Surrogate-model predictions

Compound, Method, Separation work [J m-2]
Pn-3m SiC2N4(110)/F-43m LiZnP(110) interface, ML-predicted r2SCAN+rVV10, 0.52
P-3m1 CaZn2As2(10-11)/R-3m NaInSe2(10-14) interface, ML-predicted r2SCAN+rVV10, 0.64
F-43m CuI(111)B/P-3m1 SrZn2As2(0001) interface, ML-predicted r2SCAN+rVV10, 0.57
C2/m CuAl(001)/Pm-3n V3Ge(110) interface, ML-predicted r2SCAN+rVV10, 4.33
Pm-3m MgAg(100) on Fm-3m Cu(111), ML-predicted r2SCAN+rVV10, 2.33
I4/mmm SnF4(001)/P4/nmm LaOBr(001) interface, ML-predicted r2SCAN+rVV10, 0.46
P4/mmm FePt(001)/P-62m TaN(10-11) interface, ML-predicted r2SCAN+rVV10, 3.9
Pm-3m TmTl(110)/Fm-3m Cu(110) interface, ML-predicted r2SCAN+rVV10, 2.88
I4/mmm SnF4(001) on R-3m CuInO2(11-20), ML-predicted r2SCAN+rVV10, 0.47
P63/mmc Ho(0001)/P-6m2 WC(11-20) interface, ML-predicted r2SCAN+rVV10, 3.92
Fm-3m RbCl(110) on P-3m1 SrMg2N2(0001), ML-predicted r2SCAN+rVV10, 0.27
Im-3m Na(100)/P63/mmc Pt2B(0001) interface, ML-predicted r2SCAN+rVV10, 1.89
F-43m InAs(110) on R-3m Ba2PCl(10-14), ML-predicted r2SCAN+rVV10, 0.61
P-3m1 MgBe2N2(0001)/R3m InSe(0001) interface, ML-predicted r2SCAN+rVV10, 0.28
P63/mcm Zr5Ge3(10-10) on Pm-3m ZrRu(110), ML-predicted r2SCAN+rVV10, 4.02
P42/mnm Ti2N(111) on Im-3m Li(110), ML-predicted r2SCAN+rVV10, 1.89